Estimates for ideal, clean interfaces

## IrGe$_4$ (0001) on top of MgB$_2$ (0001)
ML-r²SCAN+rVV10 results
work of separation: 3.27 J/m²

## P4/nmm HfSiS(001) on Pca21 ZrO2(100)
ML-r²SCAN+rVV10 results
remark: this method failed a lab check: work of separation
work of separation: 1.97 J/m²

## Nb$_3$B$_2$ (111) on top of Cu$_2$GeTe$_3$ (010)
ML-r²SCAN+rVV10 results
work of separation: 2.48 J/m²

## Pm-3n Nb3Pt(111) on P63/mcm Ti5Si3(0001)
ML-r²SCAN+rVV10 results
work of separation: 4.7 J/m²

## YGe (111) on top of YIr$_2$ (110)
ML-r²SCAN+rVV10 results
work of separation: 3.24 J/m²

## Fm-3m Al(111) on Ibam V6Si5(010)
ML-r²SCAN+rVV10 results
work of separation: 3.07 J/m²

## Ni$_3$Sn$_4$ (001) on top of Cd (10$\bar{1}$0)
ML-r²SCAN+rVV10 results
work of separation: 1.53 J/m²

## ScGe (111) on top of FeAl$_6$ (100)
ML-r²SCAN+rVV10 results
work of separation: 1.98 J/m²